Properties predicted by machine learning for materials that may not exist (not calculations)

Q: What does ML-r²SCAN give for CaNb2O4 (space group Cmm2, No. 35)?
A: The hole mass is 0.64 m_e.

Task: estimate the ML-r2SCAN+rVV10, without spin-orbit coupling, averaged at 300 K, over all directions result for scandium sesquitelluride (Sc2Te3) (space group Fdd2, No. 43).
Answer: mean hole mass 0.36 mₑ

Q: What does ML-r2SCAN+rVV10 give for Cl20Cs8Nb4S3Se (space group P2/m, No. 10)?
A: The hole mass is 6.0 m_e.

Q: What does ML-r2SCAN+U+rVV10 give for TlMnBr4 (space group P-1)?
A: The hole mass is 1.31 m_e.

Task: estimate the ML-r²SCAN result for RbBa2TaO5 (space group Immm).
Answer: hole mass 4.4 m_e

Q: What does ML-r²SCAN give for FO3SeV (space group Pnna, No. 52)?
A: The hole mass is 6.3 m_e.

Task: estimate the ML-r2SCAN+rVV10 result for O2Pb2SrTe (space group P21/m, No. 11).
Answer: hole mass 0.76 m_e

Q: What does ML-r²SCAN give for sodium metagermanate (Na2GeO3) (space group Cm, No. 8)?
A: The hole mass is 6.9 m_e.